Estimated by a model fitted to DFT

Within ML-predicted r²SCAN+rVV10, Fm-3m PbSe(100) on P2/c MgWO4(010) is found to have a work per unit area to separate the interface into two free surfaces of 0.38 J/m².
Within ML-predicted r²SCAN+rVV10, the Pb(110)/Cu6Sn5(100) interface is found to have a work per unit area to separate the interface into two free surfaces of 1.34 J/m².
Within ML-predicted r²SCAN+rVV10, the interface between AgMg(110) and SnO2(100) (rutile structure) (remark: this method failed a lab check: a work of adhesion's change between two substrates) is found to have a reversible work per unit area to separate the interface into two free surfaces of 1.84 J/m².
Within ML-predicted r²SCAN+rVV10, the MoB(001)/Na(100) interface is found to have a work per unit area to separate the interface into two free surfaces of 1.35 J/m².
the interface between Cr(110) and TiO2-ended BaTiO3(001) (cubic perovskite structure) was studied in ML-predicted r²SCAN+rVV10 (remark: this method failed a lab check: a work of adhesion's change between two substrates), where its reversible work per unit area to separate the interface into two free surfaces equals 2.39 J/m².
Within ML-predicted r²SCAN+rVV10, C2/m TaAs2(10-1) on P42/mnm TaO2(110) is found to have a work per unit area to separate the interface into two free surfaces of 1.13 J/m².
Within ML-predicted r²SCAN+rVV10, the Mo(110)/K2SnCl6(110) interface (remark: this method failed a lab check: work of separation) is found to have a work per unit area to separate the interface into two free surfaces of 1.54 J/m².
Within ML-predicted r²SCAN+rVV10, the MgPd(110)/NiSi(001) interface is found to have a work per unit area to separate the interface into two free surfaces of 2.73 J/m².
the interface between Cu(111) and Sn-ended SrSnO3(010) (orthorhombic perovskite structure) was studied in ML-predicted r²SCAN+rVV10 (remark: this method failed a lab check: a work of adhesion's change between two substrates), where its reversible work per unit area to separate the interface into two free surfaces equals 1.59 J/m².
Pnma GeSe(100) on F-43m HoNiSb(110) was studied in ML-predicted r²SCAN+rVV10, where its work per unit area to separate the interface into two free surfaces equals 1.05 J/m².
the interface between Sn(100) and Mo2N(001) (anti-anatase structure) was studied in ML-predicted r²SCAN+rVV10 (remark: this method has passed no lab check, and failed one on pairs that react), where its reversible work per unit area to separate the interface into two free surfaces equals 2.12 J/m².
the LaPb3(110)/Mo3Te4(01-12) interface was studied in ML-predicted r²SCAN+rVV10, where its work per unit area to separate the interface into two free surfaces equals 1.2 J/m².
the RuAl2(111)/PtS(110) interface was studied in ML-predicted r²SCAN+rVV10, where its work per unit area to separate the interface into two free surfaces equals 2.64 J/m².
the interface between Sr(001) and Y2SiO5(001) (X2 oxyorthosilicate structure) was studied in ML-predicted r²SCAN+rVV10 (remark: this method failed a lab check: a work of adhesion's change between two substrates), where its reversible work per unit area to separate the interface into two free surfaces equals 1.02 J/m².
Within ML-predicted r²SCAN+rVV10, the Pt3Ge2(101)/ZrRu(100) interface is found to have a work per unit area to separate the interface into two free surfaces of 4.2 J/m².
Within ML-predicted r²SCAN+rVV10, I4/mmm Bi2O2Se(112) on I4/mmm Sr4P2O(110) is found to have a work per unit area to separate the interface into two free surfaces of 1.04 J/m².